Compound & Theory & Remark & Result \\
\hline
amorphous As23Si8S69 & ML-HSE06 & a learned potential made the glass & predicted band gap E$_{g}$ excluding band-tail states 3.00 eV \\
S-Sb-Ge glass (23 at.% Sb and 13 at.% Ge, balance S) & ML-HSE06 & a learned potential made the glass & predicted band gap E$_{g}$ excluding band-tail states 2.70 eV \\
SiTiYON glass (17.8 at.% Si, 12.5 at.% Ti, 7.6 at.% Y, 42.9 at.% O and 19.3 at.% N) & ML-r2SCAN & a learned potential made the glass & predicted electronic gap counting tail states 2.26 eV \\
Sb-Ge-Si glass (30 at.% Ge and 13 at.% Si, balance Sb) & ML-r2SCAN+D3 & a learned potential made the glass & predicted band gap E$_{g}$ excluding band-tail states 1.09 eV \\
amorphous Si62La22Sr16 oxynitride with 40% N & ML-r2SCAN & a learned potential made the glass & predicted electronic gap counting tail states 3.17 eV \\
SiTiON glass (28.9 at.% Si, 8.6 at.% Ti, 37.5 at.% O and 25 at.% N) & ML-r2SCAN & a learned potential made the glass & predicted electronic gap counting tail states 1.91 eV \\
amorphous Ge81Y19 oxide & ML-r2SCAN & a learned potential made the glass & predicted electronic gap counting tail states 3.66 eV \\
GeScON glass (34.6 at.% Ge, 1.4 at.% Sc, 49.3 at.% O and 14.7 at.% N) & ML-r2SCAN & a learned potential made the glass & predicted electronic gap counting tail states 2.70 eV \\
S-As-Sb-Se glass (24 at.% As, 21 at.% Sb and 12 at.% Se, balance S) & ML-r2SCAN+D3 & a learned potential made the glass & predicted band gap E$_{g}$ excluding band-tail states 1.74 eV \\
GeTiON glass (27.2 at.% Ge, 7.2 at.% Ti, 59 at.% O and 6.6 at.% N) & ML-HSE06 & a learned potential made the glass & predicted electronic gap counting tail states 3.86 eV \\
silicon lanthanum titanium oxide glass (Si$_{0.51}$La$_{0.42}$Ti$_{0.07}$O$_{1.79}$) & ML-r2SCAN & a learned potential made the glass & predicted electronic gap counting tail states 3.78 eV \\
silicon strontium scandium oxide glass (Si$_{0.75}$Sr$_{0.21}$Sc$_{0.04}$O$_{1.77}$) & ML-r2SCAN & a learned potential made the glass & predicted electronic gap counting tail states 4.41 eV \\
Si-Ti-O glass (cation ratio Si:Ti = 64:36) & ML-HSE06 & a learned potential made the glass & predicted electronic gap counting tail states 4.70 eV \\
amorphous Ta59Sb22Sr19 oxide & ML-HSE06 & a learned potential made the glass & predicted electronic gap counting tail states 4.70 eV \\
amorphous As74Sr26 oxynitride with 8% N & ML-HSE06 & a learned potential made the glass & predicted electronic gap counting tail states 3.99 eV \\
Te-Ga-Sb-Ge glass (11 at.% Ga, 6 at.% Sb and 6 at.% Ge, balance Te) & ML-r2SCAN+D3 & a learned potential made the glass & predicted band gap E$_{g}$ excluding band-tail states 0.91 eV \\